## Eu2ZrCI3N3 (Cm)
ML-r²SCAN+rVV10 shifted to the HSE06 gap results
absorption threshold for vertical transitions at α = 10 μm⁻¹: 2.48 eV

## monoclinic Pu2URb2Te6 (C2/m, monoclinic)
ML-r²SCAN+rVV10 shifted to the HSE06 gap results
absorption threshold for vertical transitions at α = 10 μm⁻¹: 2.05 eV

## monoclinic ZnTlRbBr4 (P21/m, monoclinic)
ML-r²SCAN+rVV10 shifted to the HSE06 gap results
absorption threshold for vertical transitions at α = 10 μm⁻¹: 5.03 eV

## monoclinic BiNaN2O7 (P21, monoclinic)
ML-r²SCAN shifted to the HSE06 gap results
absorption threshold for vertical transitions at α = 10 μm⁻¹: 5.23 eV

## monoclinic Al2Ge5O13 (C2/c, monoclinic)
ML-r²SCAN+rVV10 shifted to the HSE06 gap results
absorption threshold for vertical transitions at α = 10 μm⁻¹: 6.30 eV

## RbCa4Sb3 (P4/mmm)
ML-r²SCAN+rVV10 shifted to the HSE06 gap results
absorption threshold for vertical transitions at α = 10 μm⁻¹: 2.62 eV

## tetragonal Zn2Gd2SbAsO2 (P4mm, tetragonal)
ML-r²SCAN shifted to the HSE06 gap results
absorption threshold for vertical transitions at α = 10 μm⁻¹: 2.56 eV

## monoclinic NpSc2Na2Se6 (C2/m, monoclinic)
ML-r²SCAN+rVV10 shifted to the HSE06 gap results
absorption threshold for vertical transitions at α = 10 μm⁻¹: 2.88 eV

## monoclinic NpBaO4 (Pm, monoclinic)
ML-r²SCAN shifted to the HSE06 gap results
absorption threshold for vertical transitions at α = 10 μm⁻¹: 4.39 eV

## monoclinic ordered K1.5Na0.5TiS3 (C2/m, monoclinic)
ML-r²SCAN+rVV10 shifted to the HSE06 gap results
absorption threshold for vertical transitions at α = 10 μm⁻¹: 2.46 eV

## orthorhombic CeBaK2S4 (Imma, orthorhombic)
ML-r²SCAN+rVV10 shifted to the HSE06 gap results
absorption threshold for vertical transitions at α = 10 μm⁻¹: 2.57 eV

## tetragonal Sc5AgSe8 (P4/mnc, tetragonal)
ML-r²SCAN shifted to the HSE06 gap results
absorption threshold for vertical transitions at α = 10 μm⁻¹: 2.63 eV

## monoclinic PaKOI4 (C2, monoclinic)
ML-r²SCAN+rVV10 shifted to the HSE06 gap results
absorption threshold for vertical transitions at α = 10 μm⁻¹: 3.05 eV

## monoclinic TiInLiSe3 (Cm, monoclinic)
ML-r²SCAN+rVV10 shifted to the HSE06 gap results
absorption threshold for vertical transitions at α = 10 μm⁻¹: 1.28 eV

## triclinic Rh3Tl3Fr4O11 (P-1, triclinic)
ML-r²SCAN+rVV10 shifted to the HSE06 gap results
absorption threshold for vertical transitions at α = 10 μm⁻¹: 2.30 eV

## orthorhombic AgTl4LiI2Cl12 (I222, orthorhombic)
ML-r²SCAN+rVV10 shifted to the HSE06 gap results
absorption threshold for vertical transitions at α = 10 μm⁻¹: 2.48 eV

## monoclinic selenium trioxide (P21/c, monoclinic)
ML-r²SCAN shifted to the HSE06 gap results
absorption threshold for vertical transitions at α = 10 μm⁻¹: 5.13 eV

## Ba2ZrGeS5 (Cmc21)
ML-r²SCAN shifted to the HSE06 gap results
absorption threshold for vertical transitions at α = 10 μm⁻¹: 2.29 eV

## SnIn2S4 (P1)
ML-r²SCAN shifted to the HSE06 gap results
absorption threshold for vertical transitions at α = 10 μm⁻¹: 2.80 eV

## orthorhombic ordered Cs2AgSb0.5P0.5 (Amm2, orthorhombic)
ML-r²SCAN+rVV10 shifted to the HSE06 gap results
absorption threshold for vertical transitions at α = 10 μm⁻¹: 2.26 eV

## orthorhombic K3EuSn3O10H2 (Pnma, orthorhombic)
ML-r²SCAN shifted to the HSE06 gap results
absorption threshold for vertical transitions at α = 10 μm⁻¹: 4.72 eV

## monoclinic C8H18N2NiO6 (P21, monoclinic)
ML-r²SCAN+rVV10 shifted to the HSE06 gap results
absorption threshold for vertical transitions at α = 10 μm⁻¹: 7.09 eV

## monoclinic Ba2SbO2SBr (P21/m, monoclinic)
ML-r²SCAN+rVV10 shifted to the HSE06 gap results
absorption threshold for vertical transitions at α = 10 μm⁻¹: 4.34 eV

## triclinic C13H3BBr6F2N2Se (P-1, triclinic)
ML-r²SCAN+rVV10 shifted to the HSE06 gap results
absorption threshold for vertical transitions at α = 10 μm⁻¹: 1.99 eV

## monoclinic CeSrNa2S4 (P2/m, monoclinic)
ML-r²SCAN+rVV10 shifted to the HSE06 gap results
absorption threshold for vertical transitions at α = 10 μm⁻¹: 2.72 eV

## rhombohedral Ta16Cr15PoO88 (R3m, rhombohedral)
ML-r²SCAN+rVV10 shifted to the HSE06 gap results
absorption threshold for vertical transitions at α = 10 μm⁻¹: 3.77 eV

## C4H6CoN14 (R3)
ML-r²SCAN+rVV10 shifted to the HSE06 gap results
absorption threshold for vertical transitions at α = 10 μm⁻¹: 4.67 eV

## orthorhombic ScBeKSe3 (Cmcm, orthorhombic)
ML-r²SCAN+rVV10 shifted to the HSE06 gap results
absorption threshold for vertical transitions at α = 10 μm⁻¹: 3.18 eV

## trigonal NaTlTeF6 (P312, trigonal)
ML-r²SCAN shifted to the HSE06 gap results
absorption threshold for vertical transitions at α = 10 μm⁻¹: 5.29 eV

## orthorhombic AlFrAsH7 (Fmmm, orthorhombic)
ML-r²SCAN+rVV10 shifted to the HSE06 gap results
absorption threshold for vertical transitions at α = 10 μm⁻¹: 5.43 eV

## monoclinic UIn2Sr2S5 (C2/m, monoclinic)
ML-r²SCAN shifted to the HSE06 gap results
absorption threshold for vertical transitions at α = 10 μm⁻¹: 2.93 eV

## monoclinic Ti5Na2O11 (C2/m, monoclinic)
ML-r²SCAN shifted to the HSE06 gap results
absorption threshold for vertical transitions at α = 10 μm⁻¹: 4.99 eV